Machine-learning estimates, not calculations

Calculations on Rh2P(111) on a LaCu2(0001) substrate with ML-r2SCAN+rVV10 yield a work of separation (WoS) of 2.69 J/m^2.
With ML-r2SCAN+rVV10, we obtain for V3Si(100) on a Cu(100) substrate a work of separation (WoS) of 3.52 J/m^2.
With ML-r2SCAN+rVV10, we obtain for ScBO3(10-11) on a cubic CuI(110) substrate a work of separation (WoS) of 0.26 J/m^2.
With ML-r2SCAN+rVV10, we obtain for NdPt2(111) on an YH2(111) substrate a work of separation (WoS) of 2.03 J/m^2.